Surrogate-model predictions (not calculations):

Calculations on NbNiGa [P63/mmc] with ML-DFT (r2SCAN) yield an imaginary part of the interband dielectric function at 0.75 eV of 32.2.
Calculations on ZrAl₂Ru [P4/mmm, no. 123] with ML-DFT (r2SCAN) yield an imaginary part of the interband dielectric function at 0.75 eV of 24.2.
With ML-DFT (r2SCAN), we obtain for Zr₆Al₃Ag₅Ge [Cmmm, no. 65] an imaginary part of the interband dielectric function at 0.75 eV of 44.0.
With ML-DFT (r2SCAN), we obtain for Sc₃NiAl₇ [Cmcm, no. 63] an imaginary part of the interband dielectric function at 0.75 eV of 42.6.